Neural-network predictions for real and hypothetical materials (not calculations):

ML-r2SCAN run on ZrTa(AsO₄)₃ [P6₃] finished: mdh* = 13.7 m₀
ML-r²SCAN+U+rVV10 run on FeNpCl₆ [P3̄1m] finished: mdh* = 13.5 m₀